Estimated by a model fitted to DFT

P63/mmc Pr(0001) on I4/mcm Fe2B(211); ML-predicted r2SCAN+rVV10; work of interfacial separation: 3.06 J m-2
Ag(110) [Fm-3m]/ScGe2(021) [Cmcm] interface; ML-predicted r2SCAN+rVV10; work of interfacial separation: 1.95 J m-2
Zr(0001) [P63/mmc]/Ge(100) [Fd-3m] interface; ML-predicted r2SCAN+rVV10 (remark: this method failed a lab check: work of separation); work of interfacial separation: 3.05 J m-2
Li2S(110) [Fm-3m]/Ag2ZnSnS4(001) [I-42m] interface; ML-predicted r2SCAN+rVV10; work of interfacial separation: 0.6 J m-2
CaIr2P2(10-10) [P3221]/RbNdO2(0001) [R-3m] interface; ML-predicted r2SCAN+rVV10; work of interfacial separation: 0.72 J m-2
PdGa(110) [P213]/AgCl(110) [Fm-3m] interface; ML-predicted r2SCAN+rVV10 (remark: this method failed a lab check: work of separation); work of interfacial separation: 1.27 J m-2
Co(100) [Fm-3m]/Nb3Al2C(100) [P4132] interface; ML-predicted r2SCAN+rVV10; work of interfacial separation: 4.23 J m-2
GaAs(111)A [F-43m]/RuGa2(001) [Fddd] interface; ML-predicted r2SCAN+rVV10; work of interfacial separation: 1.6 J m-2
TiAl3(001) [I4/mmm]/CeO2(111) [Fm-3m] interface; ML-predicted r2SCAN+rVV10 (remark: this method failed a lab check: work of separation); work of interfacial separation: 2.2 J m-2
AuBr(001) [P42/ncm]/Rh2S3(010) [Pbcn] interface; ML-predicted r2SCAN+rVV10; work of interfacial separation: 0.25 J m-2
HfH2(101) [I4/mmm]/RuO2(101) [P42/mnm] interface; ML-predicted r2SCAN+rVV10; work of interfacial separation: 3.88 J m-2
NiSb2(010) [Pnnm]/Al2O3(11-23) [R-3c] interface; ML-predicted r2SCAN+rVV10 (remark: this method failed a lab check: work of separation); work of interfacial separation: 0.77 J m-2
SiC2N4(100) [Pn-3m]/RuGe(100) [P213] interface; ML-predicted r2SCAN+rVV10; work of interfacial separation: 1.61 J m-2
V2C(110) [Pbcn]/TaB(010) [Cmcm] interface; ML-predicted r2SCAN+rVV10; work of interfacial separation: 5.34 J m-2
KCuO2(010) [Cmcm]/NaI(100) [Fm-3m] interface; ML-predicted r2SCAN+rVV10; work of interfacial separation: 0.16 J m-2
LaPd3(111) [Pm-3m]/Os(0001) [P63/mmc] interface; ML-predicted r2SCAN+rVV10; work of interfacial separation: 3.48 J m-2
Sr(10-10) [P63/mmc]/ZrGe(010) [Pnma] interface; ML-predicted r2SCAN+rVV10; work of interfacial separation: 1.71 J m-2
Co2AlSi2(0001) [P-3m1]/As2Te3(100) [C2/m] interface; ML-predicted r2SCAN+rVV10 (remark: this method failed a lab check: work of separation); work of interfacial separation: 0.58 J m-2
Pt2Si3(10-10) [P63/mmc]/PdS2(001) [Pbca] interface; ML-predicted r2SCAN+rVV10 (remark: this method failed a lab check: work of separation); work of interfacial separation: 0.63 J m-2
Ag2SiS3(001) [P21/c]/BaHBr(001) [P4/nmm] interface; ML-predicted r2SCAN+rVV10; work of interfacial separation: 0.46 J m-2
Mo5Ge3(100) [I4/mcm]/MoP2(010) [Cmc21] interface; ML-predicted r2SCAN+rVV10; work of interfacial separation: 1.97 J m-2
TiN(100) [Fm-3m]/Cu2CdGeS4(010) [Pmn21] interface; ML-predicted r2SCAN+rVV10 (remark: this method failed a lab check: work of separation); work of interfacial separation: 0.78 J m-2
LaCrO3(110) [Pnma]/Ge2As2Te5(0001) [P-3m1] interface; ML-predicted r2SCAN+rVV10; work of interfacial separation: 0.39 J m-2
Fd-3m LiGa(111) on Fm-3m Pt(110); ML-predicted r2SCAN+rVV10; work of interfacial separation: 3.97 J m-2
ZrTe3(001) [P21/m]/Rh(110) [Fm-3m] interface; ML-predicted r2SCAN+rVV10; work of interfacial separation: 2.28 J m-2
CdP2(100) [Pna21]/ZnF2(100) [P42/mnm] interface; ML-predicted r2SCAN+rVV10; work of interfacial separation: 0.52 J m-2
YNiSb(100) [F-43m]/KO(110) [Cmce] interface; ML-predicted r2SCAN+rVV10; work of interfacial separation: 0.93 J m-2
LaRh(010) [Cmcm]/LaMg(111) [Pm-3m] interface; ML-predicted r2SCAN+rVV10; work of interfacial separation: 1.5 J m-2
Sr3BiN(110) [Pm-3m]/TiS2(0001) [P-3m1] interface; ML-predicted r2SCAN+rVV10; work of interfacial separation: 1.16 J m-2
Im-3m Cr(110) on R-3c AlF3(01-12); ML-predicted r2SCAN+rVV10 (remark: this method failed a lab check: work of separation); work of interfacial separation: 0.74 J m-2
Pd3S(110) [Cmcm]/BaF2(111) [Fm-3m] interface; ML-predicted r2SCAN+rVV10 (remark: this method failed a lab check: work of separation); work of interfacial separation: 0.46 J m-2
TaO2(100) [P42/mnm]/Fe(110) [Im-3m] interface; ML-predicted r2SCAN+rVV10; work of interfacial separation: 2.32 J m-2